Learned estimates of DFT results for possibly hypothetical materials (not first-principles results)

When a dilute Si solute in Nb [Im-3m] is calculated with ML-DFT (r2SCAN), the solution enthalpy referenced to the pure solute element is -1.10 eV.

When amorphous Zr0.67Bi0.22La0.11O1.835 is calculated with ML-r²SCAN+rVV10 (remark: a learned potential made the glass), the formation energy is -3.23 eV atom⁻¹.